Rough figures, taken from calculations and perturbed at random

C (Fd-3m), Be on C's site next to Sn on C's site by approximate HSE06 -> (0/-) acceptor level above the valence band 4.52 eV
molybdenite (MoS2) (P63/mmc), hydrogen-vacancy pair (H_i–Va_Mo) by approximate HSE06 -> (0/-) acceptor level above the valence band 0.68 eV
GaAs, vacancy-silicon pair (Va_As–Si_As) by approximate HSE06 -> (0/2-) transition level above the valence band 1.07 eV
baddeleyite (ZrO2), silicon-chlorine pair (Si_Zr–Cl_O) by approximate HSE06 (remark: Cl_O–Si_Zr(+5) can rearrange into a lower defect; Cl_O–Si_Zr(+5) may not be converged; the host may rearrange around Cl_O–Si_Zr(+3); the host may rearrange around Cl_O–Si_Zr(+5)) -> (5+/3+) transition level above the valence band 0.11 eV
4H-SiC, vanadium-on-silicon substitution neighboring a fluorine-on-carbon substitution by approximate HSE06 (remark: at or just beyond a band edge in HSE06) -> (-/2-) double acceptor level above the valence band 3.22 eV
GaSb, vacancy-beryllium pair (Va_Ga–Be_Ga) by approximate HSE06 (remark: at or just beyond a band edge in HSE06) -> (3-/4-) transition level above the valence band 0.84 eV
zinc-blende GaP (F-43m), Cd on Ga's site next to Zn on Ga's site by approximate HSE06 -> (-/2-) double acceptor level above the valence band 0.15 eV
cubic Y2O3, zinc-on-yttrium substitution by approximate HSE06 (remark: the host may rearrange around Zn_Y(+1)) -> (+/0) donor level above the valence band 0.44 eV